formula, symmetry, case, theory, remark, result
K2AgH3, Cmce, -, ML-r2SCAN, without LO-TO splitting, highest zone-center phonon frequency 1467 cm-1
trigonal Pd2HfF8, "P-3, No. 147", -, ML-HSE06, -, predicted band gap 4.0 eV
orthorhombic Sn8Ge2Mo3S17, "Pmn21, No. 31", -, ML-r2SCAN+rVV10, -, hole mass 1.4 m_e
hexagonal MoTe2(0001) with a Ca3Ti2O7(100) overlayer, -, -, ML-r2SCAN+rVV10, this method failed a lab check, work of separation 0.4 J/m²
LaMnRuGa, F-43m, (311) surface, ML-r2SCAN+rVV10, -, surface energy 1.0 J/m2
Ag7Ir8Pt49, Cm, -, ML-r2SCAN, -, shear modulus 76 GPa
a-(SiO2)0.621(Al2O3)0.276(La2O3)0.103, -, -, ML-r2SCAN+rVV10, a learned potential made the glass, Young's modulus 86 GPa
V2AlC(0001)/BaCl2(100) contact, -, -, ML-r2SCAN+rVV10 with HSE06 band edges, this method failed a lab check, electron barrier 1.6 eV